Values estimated by a neural network for known or invented materials (not first-principles results).

When amorphous Si48Y31Sc21 oxide is calculated with ML-r2SCAN meta-GGA (remark: a learned potential made the glass), the estimated band gap including tail states is 4.53 eV. We ran ML-r²SCAN+rVV10 on a film of cubic NaBr(100) on cubic KZnF3(100), coincidence cell 4 (remark: this method failed a lab check) and found that its W_sep is 0.65 J m⁻². We ran ML-r²SCAN with HSE06 band edges on Al on Mg's site in Mg3TeO6 (space group R-3) (remark: further charges may be stable) and found that its ε(0/+) − Ev is 4.41 eV. We ran ML-r2SCAN meta-GGA on Mg2Al8Cu6As3Pd4Pt (space group P3m1) and found that its estimated bandgap energy is 0.00 eV. We ran ML-r2SCAN meta-GGA on Gd3Si5 on BAs(001) and found that its interfacial energy σ is 0.14 J m⁻². When Bi4GeTe6S (space group P-3m1) is calculated with ML-r²SCAN+rVV10, the conduction-band effective mass is 0.216 m_0. When PbY2ZrO6 (space group R3) is calculated with ML-HSE06 hybrid DFT, the estimated bandgap energy is 4.46 eV. When Zr2Ni3Ge4 (space group C2221) is calculated with ML-HSE06 hybrid DFT, the estimated bandgap energy is 0.00 eV. When a film of Ba0.9Ti0.1O1.1 on Ge is calculated with ML-r²SCAN with hybrid band edges (remark: a learned potential made the glass; this method failed a lab check), the ΔEc (Ba0.9Ti0.1O1.1 relative to Ge) is 1.83 eV. We ran ML-HSE06 with spin-orbit coupling where it matters, averaged at 300 K, over all directions on CuMnGaS3 (space group Cm) and found that its avg. mh* at the HSE06 level is 1.10 m_0. We ran ML-HSE06+SOC on InAs0.5625P0.4375/In0.0625Ga0.9375Sb on GaAs(001) (remark: this method failed a lab check) and found that its ΔEv (InAs0.5625P0.4375 relative to In0.0625Ga0.9375Sb) is -1.04 eV. When Al4(P2S6)3 (space group I41/a) is calculated with ML-r²SCAN+rVV10, the conduction-band effective mass is 1.38 m_0. We ran ML-r2SCAN meta-GGA on v(Cu)^{0} in Cu7Sn (space group Pmmm) (Cu-rich chemical potentials) and found that its formation energy E_f is 0.45 eV. We ran ML-r2SCAN meta-GGA on crystalline MoTi deposited on HfSiO4, with 7 O/nm² at the interface (remark: a learned potential made the glass) and found that its rigid work of separation is 1.96 J m⁻². When K2SiSe3 (space group P21/c) is calculated with ML-HSE06 hybrid DFT, the estimated bandgap energy is 3.31 eV. When amorphous Al38Ti30Hf22Mg10 oxide is calculated with ML-r²SCAN+rVV10 (remark: a learned potential made the glass), the formation energy is -3.36 eV/atom.